formula; space group; case; method; remark; result
amorphous Ge42Si10S22H26; -; -; ML-r2SCAN+rVV10; a learned potential made the glass; density 3.76 g/cm³
La6Zn7Pd16Au6; P4/mmm; -; ML-r²SCAN; -; bulk modulus 116 GPa
BiIn2MoO8; Cmmm, #65; neutral molybdenum-site vacancy (V_Mo), Mo-rich; ML-r²SCAN; -; formation energy 11.40 eV
TbNb15Ga16; Cmm2, #35; -; ML-r²SCAN; 4f levels left out; predicted band gap 0.00 eV
ScTa3OsC2; I4/mmm, #139; -; ML-r²SCAN; -; phonon-limited resistivity at 300 K 28.6 μΩ cm
InSb; F-43m; (100) surface, from the bulk band edges; ML-HSE06; -; ionization energy 4.60 eV
La8SiAs5; I-4, #82; -; ML-r2SCAN+rVV10; -; bulk modulus 65 GPa
Ge/ZnTe0.3125S0.6875 heterojunction, pseudomorphic on ZnSe(001); -; -; ML-HSE06 + SOC; this method failed a lab check; hole barrier from the first layer into the second 1.17 eV